A fitted model's guesses for materials that may not exist (not simulated directly).

ML-r2SCAN+rVV10 gives the CsHg5I11 bilayer (remark: this method failed a lab check) a W_sep of 0.26 J/m^2.

ML-r2SCAN+rVV10 predicts that the CrGeTe3 bilayer (remark: this method failed a lab check) has a W_sep of 0.29 J/m^2.